Properties predicted by machine learning for materials that may not exist (not calculations)

Calculations on Ge₀.₃₄As₀.₃₈S₀.₂₈ glass with ML-r²SCAN with HSE06's shift (remark: a learned potential made the glass; this method failed a lab check) yield an estimated E_g (Tauc) of 0.9 eV.
With ML-r²SCAN, quasi-harmonic to first order, we obtain for Y₇NBr₁₂ in R3̄ a direction-averaged linear expansion coefficient α_L(300 K) computed with the r2SCAN functional of 17 ppm/°C.
Calculations on Ta₃Ir₄Ge₂Sb₃ in Fmm2 with ML-r²SCAN+rVV10 yield a modulus of rigidity (G) of 70 GPa.
With ML-r²SCAN+U and HSE06, we obtain for CrRh₃O₆ in P2/c a static dielectric constant κ of 12.
Calculations on a W/GaN(0001̄) Schottky junction with ML-r²SCAN yield a specific interfacial energy of 2.0 J/m^2.
With ML-r²SCAN, we obtain for TlAu₃O₆ in C2/m an effective mass (holes) of 1.9 m0.
Calculations on amorphous Ge12Sb7S81 with ML-r²SCAN+D3 (remark: a learned potential made the glass) yield a ΔE_form of -0.1 eV atom⁻¹.
Calculations on Mg5Sc2Ti4In2Ag in P42/mmc with ML-r²SCAN yield a plasma energy of 2.0 eV.